Sr₂Ni₃Sn₂ (Pmma, No. 51) / ML-DFT (r2SCAN) / lowest plasmon 12.3 eV
As₃GeGa₂ (I4/mmm, No. 139) / ML-DFT (r2SCAN) / states at Fermi level 0.267 per eV per atom
C18Li20N4O8 (P-1) / ML-r2SCAN+rVV10 shifted to the HSE06 gap / onset of direct absorption at 10 per μm 3.75 eV
PtTe₂ on a GaN (0001) substrate / ML-r2SCAN with HSE06 band edges (remark: this method failed a lab check) / hole barrier 2.77 eV
ZnCrTiSe₃S (Pmm2, No. 25) / ML-r2SCAN+rVV10 / magnetisation 0.280 T
Ba₆Hf₃Ti₃Mo₂N₂ (R3m, No. 160) / ML-DFT (r2SCAN) / interband ε2 (5 eV) 4.13
TaZn₇CrPd₇ (Pm, No. 6) / ML-DFT (r2SCAN) / density 10.3 g/cm³
BiZr₂Se₆ (C2/m, No. 12) / ML-r2SCAN+rVV10 / lowest plasmon 17.2 eV
LaYTe3 (P-4m2) / ML-DFT (r2SCAN) / electron Frohlich coupling 0.89
RbBi₂Cl₇ (Cmmm, No. 65) / ML-r2SCAN+rVV10 / predicted least direct gap 2.37 eV
NbFe₂Si₄Ir₆Pt₃ (Cm, No. 8) / ML-r2SCAN+rVV10 / size of the spin polarisation at Fermi level 2.3 %
YPdRuO₅ (C2/m, No. 12) / ML-r2SCAN+U / largest atomic moment 1.39 μB